Estimated by a model fitted to DFT

AlN, La_Al-N_Al complex by surrogate HSE -> binding energy of the complex (positive if bound) for La_Al^× + N_Al′′′ -> (La_Al-N_Al)′′′ 1.3 eV